Values estimated by a neural network for materials that may not exist (not first-principles results).

compound, symmetry, case, functional, remark, result
Fe2SeO6, "P-31m, no. 162", -, ML-DFT (r2SCAN), -, "average LTC at 300 K excluding isotope scattering, from r2SCAN Boltzmann transport calculations 15 W/(m·K)"
amorphous Ag61W26Mg13 oxide, -, -, ML-r²SCAN+rVV10, a learned potential made the glass, E-modulus 56 GPa
"crystalline Ni3Ir/a-ZrO2 gate stack, with 4.5 interfacial O atoms per nm²", -, -, ML-DFT (r2SCAN), a learned potential made the glass; this method failed a lab check, effective work function 5.3 eV
Ag2GaCrO4, P-3m1, -, ML-r²SCAN+U, -, predicted band gap Eg 1.5 eV
InGaAs2, "P-4m2, no. 115", "interstitial gallium (Ga(i)), under the most favorable growth conditions for the defect", ML-r²SCAN+rVV10 with HSE06 band edges, further charges may be stable, formation energy with the Fermi level at midgap 2.0 eV
YMn2Si2, "P-3m1, no. 164", -, ML-DFT (r2SCAN), -, electrical resistivity at 300 K 61 μΩ cm
Zr3Cr8Al(11-20) surface, "P3m1, no. 156", -, ML-DFT (r2SCAN), -, surface energy σ 2.1 J m-2
amorphous Si48Al26Ca26 oxide, -, -, ML-r²SCAN with HSE06's shift, a learned potential made the glass; this method failed a lab check, predicted Tauc bandgap Eg 6.5 eV
CaAgP, P4/nmm, -, ML-DFT (r2SCAN), -, predicted band gap Eg 0.4 eV
Zn3BiO6, "R-3, no. 148", "Zn and Bi on each other's sites, charge: 0", ML-DFT (r2SCAN), -, E_f (close antisite pair) 0.9 eV
In2Ti5O11, "P-1, no. 2", -, ML-r²SCAN+U, -, CBM effective mass 3 m₀
a-Zn0.5Ta0.5O1.5N0.17 on GaN, -, -, ML-r²SCAN with hybrid band edges, a learned potential made the glass; this method failed a lab check, electron tunneling barrier 1.3 eV
Y2PdSn4, "Amm2, no. 38", -, ML-DFT (r2SCAN), -, electrical resistivity at 300 K 35 μΩ cm
Na3Pr3Bi6P2, "P4/mmm, no. 123", -, ML-r²SCAN+rVV10, -, Drude plasma frequency 4.9 eV
NbTi4N, C2/c, (310) surface, ML-DFT (r2SCAN), -, surface energy σ 2.3 J m-2
BiF3, P63/m, at 300 K, ML-DFT (r2SCAN), -, isotopically pure lattice thermal conductivity 1.9 W/(m·K)